Machine-learning estimates, not calculations

formula	case	method	remark	result
hexagonal GaN	F_N-Ga_i complex	ML-HSE06	shallow levels aren't counted	position of the +5/+3 level above the VBM 0.61 eV
Si-I	complex of the Si monovacancy and Cr at an interstitial site at nearest-neighbour separation	surrogate HSE06	-	fixed-charge binding energy (q = -1) 2.68 eV